# Predictions of a model fitted to DFT for real and hypothetical materials (not calculations)

Calculations on RhCu3Mg4 (I4/mmm) with ML-r²SCAN yield a ρ × λ (worst axis) of 12 ×10⁻¹⁶ Ω m².
Calculations on Zr3Ir2Au (P4/mmm) with ML-r²SCAN yield a ρ × λ (worst axis) of 21 ×10⁻¹⁶ Ω m².
Calculations on YSc4ZnCo2Ag2 (P4/mmm) with ML-r²SCAN yield a ρ × λ (worst axis) of 28 ×10⁻¹⁶ Ω m².
Calculations on MnCu2W4C (P4/mmm) with ML-r²SCAN yield a ρ × λ (worst axis) of 25 ×10⁻¹⁶ Ω m².
With ML-r²SCAN, we obtain for V2MnPd (P4/mmm) a ρ × λ (worst axis) of 15 ×10⁻¹⁶ Ω m².
With ML-r²SCAN, we obtain for BaAg3Au2 (P6/mmm) a ρ × λ (worst axis) of 20 ×10⁻¹⁶ Ω m².
With ML-r²SCAN, we obtain for Sc3Fe7B2 (R-3m) a ρ × λ (worst axis) of 33 ×10⁻¹⁶ Ω m².
Calculations on Pd6CuSn (P4/mmm) with ML-r²SCAN yield a ρ × λ (worst axis) of 10 ×10⁻¹⁶ Ω m².
Calculations on La8ZnBi5 (I-4) with ML-r2SCAN+rVV10 yield a ρ × λ (worst axis) of 55 ×10⁻¹⁶ Ω m².
With ML-r²SCAN, we obtain for VCrGe2 (P2_1/m) a ρ × λ (worst axis) of 85 ×10⁻¹⁶ Ω m².
Calculations on Er5Si3 (P6_3/mcm) with ML-r²SCAN yield a ρ × λ (worst axis) of 44 ×10⁻¹⁶ Ω m².
Calculations on Ir2Cu5Si (Pbam) with ML-r²SCAN yield a ρ × λ (worst axis) of 17 ×10⁻¹⁶ Ω m².
Calculations on YZnNi2 (Cmcm) with ML-r²SCAN yield a ρ × λ (worst axis) of 19 ×10⁻¹⁶ Ω m².
Calculations on Pd30Zn4As (Amm2) with ML-r²SCAN yield a ρ × λ (worst axis) of 16 ×10⁻¹⁶ Ω m².
Calculations on La8Zn3InCo2Cu6 (I-4c2) with ML-r²SCAN yield a ρ × λ (worst axis) of 41 ×10⁻¹⁶ Ω m².
With ML-r²SCAN, we obtain for Ba6Co3Ge5 (Cm) a ρ × λ (worst axis) of 166 ×10⁻¹⁶ Ω m².